ML estimates for possibly hypothetical materials:

Ag2AlBO4 (space group #1) by ML-DFT-r2SCAN → elastic stiffness constant C44 38.8 GPa
SrAgSn2Si (space group #107) by ML-DFT-r2SCAN → elastic stiffness constant C44 24.0 GPa
Zr3SnC (space group #63) by ML-DFT-r2SCAN → elastic stiffness constant C44 76.4 GPa
Ti7MnC8 (space group #225) by ML-DFT-r2SCAN → elastic stiffness constant C44 194.8 GPa
Na7Se7O2 (space group #225) by ML-DFT-r2SCAN → elastic stiffness constant C44 12.4 GPa
BeGe2Sb2 (space group #12) by ML-DFT-r2SCAN → elastic stiffness constant C44 41.3 GPa
V3MnOs2 (space group #123) by ML-DFT-r2SCAN → elastic stiffness constant C44 124.0 GPa
Sr2C12HF (space group #187) by ML-DFT-r2SCAN → elastic stiffness constant C44 24.5 GPa
Ca3Fe9O16 (space group #115) by ML-r2SCAN+U → elastic stiffness constant C44 70.7 GPa
SmCuIn (space group #189) by ML-DFT-r2SCAN → elastic stiffness constant C44 57.4 GPa
Ti4CoRh3 (space group #123) by ML-DFT-r2SCAN → elastic stiffness constant C44 68.4 GPa
AlGeO4 (space group #2) by ML-DFT-r2SCAN → elastic stiffness constant C44 59.9 GPa
Cs3AuS2 (space group #167) by ML-DFT-r2SCAN → elastic stiffness constant C44 4.7 GPa
ZrHfPd (space group #74) by ML-DFT-r2SCAN → elastic stiffness constant C44 57.7 GPa
O4CuGaN2 (space group #187) by ML-DFT-r2SCAN → elastic stiffness constant C44 14.1 GPa
LiAl3H8 (space group #31) by ML-r2SCAN+rVV10 → elastic stiffness constant C44 17.3 GPa
ZrSbH (space group #129) by ML-DFT-r2SCAN → elastic stiffness constant C44 51.0 GPa
ScNbCu2Si2C (space group #8) by ML-DFT-r2SCAN → elastic stiffness constant C44 94.1 GPa
Sc8Al5Sb7Ir14Ru (space group #146) by ML-DFT-r2SCAN → elastic stiffness constant C44 83.6 GPa
La4Cu2Au3 (space group #10) by ML-DFT-r2SCAN → elastic stiffness constant C44 18.8 GPa
Y5PdRh4 (space group #123) by ML-DFT-r2SCAN → elastic stiffness constant C44 33.7 GPa
ScPd2Al8 (space group #12) by ML-DFT-r2SCAN → elastic stiffness constant C44 69.3 GPa
La3Pt2Cr2N3 (space group #139) by ML-DFT-r2SCAN → elastic stiffness constant C44 62.5 GPa
Ca8Mg3 (space group #2) by ML-DFT-r2SCAN → elastic stiffness constant C44 14.0 GPa
Hf5In3SnPd2 (space group #25) by ML-DFT-r2SCAN → elastic stiffness constant C44 53.3 GPa
cubic Sc3In by ML-DFT-r2SCAN → elastic stiffness constant C44 54.8 GPa
HfNiRhAl (space group #216) by ML-DFT-r2SCAN → elastic stiffness constant C44 87.8 GPa
MgZrF6 (space group #148) by ML-DFT-r2SCAN → elastic stiffness constant C44 40.1 GPa
Mg3Mn2Ca4O14 (space group #5) by ML-r2SCAN+U → elastic stiffness constant C44 69.7 GPa
YPdIn4 (space group #63) by ML-DFT-r2SCAN → elastic stiffness constant C44 29.2 GPa
Sr2CaCoN3 (space group #123) by ML-DFT-r2SCAN → elastic stiffness constant C44 28.8 GPa
TaTiO (space group P-62m) by ML-DFT-r2SCAN → elastic stiffness constant C44 123.6 GPa